Surrogate-model predictions

## rutile GeO2, single Hf atom replacing Ge with substitutional As on the Ge site as its nearest neighbour
surrogate HSE06 results
binding energy with the Fermi level at the valence band's top: 0.12 eV

## InGaZnO4 (space group P2/m), W at a site normally held by Ga next to Mg occupying one In site, an ordered alloy
ML-estimated HSE06 results
association energy for Mg_In(-1) + W_Ga(+1) → Mg_In–W_Ga(0): 0.33 eV

## 3C-SiC (space group F-43m), nearest-neighbor pair of Zn replacing a C atom and Ge on the Si site
ML-predicted HSE06 results
binding energy for E_F pinned at mid-gap: 0.11 eV

## anatase (TiO2), Mo_Ti substitution next to substitutional P on the O sublattice
estimated HSE06 results
binding energy (positive if they attract) (Fermi level at mid-gap): -0.85 eV

## rhombohedral LaAlO3 (space group R-3c), substitutional scandium on the aluminum sublattice beside a carbon atom occupying an aluminum site
ML-estimated HSE06 results
stabilization energy of the pair in C_Al(+1) + Sc_Al(0) → C_Al–Sc_Al(+1): 0.23 eV

## α-GaN, calcium on the gallium site paired with an extra, interstitial iron atom
ML-estimated HSE06 results
E_B (neutral): 3.04 eV

## diamond, nearest-neighbour pair of a single N interstitial and Al occupying one C site
ML-predicted HSE06 results
binding energy of the neutral pair: 3 eV

## corundum (Al2O3), Te at a site normally held by O and a single Sc atom replacing Al side by side
ML-estimated HSE06 results
stabilization energy of the pair in Sc_Al(-2) + Te_O(0) → Sc_Al–Te_O(-2): 1.19 eV

## α-quartz SiO2, Li-on-Si substitution next to the Zr-on-Si substitution
surrogate HSE06 results
energy released by the reaction Li_Si(0) + Zr_Si(0) → Li_Si–Zr_Si(0): 1.69 eV

## β-Ga2O3 (space group C2/m), nearest-neighbour pair of substitutional Si on the O site and a single F interstitial
ML-HSE06 results
association energy for Si_O(0) + F_i(-1) → Si_O–F_i(-1): 0.92 eV

## h-BN, Cu on the B sublattice with the C interstitial as its nearest neighbour
estimated HSE06 results
pair binding energy for a Fermi level at the conduction band's bottom: -1.34 eV

## Si2N2O (space group Cmc21), nearest-neighbor pair of an O atom occupying a N site and substitutional As on the Si sublattice
ML-estimated HSE06 results
binding energy (positive if they attract) (Fermi level at the conduction band's bottom): 0.25 eV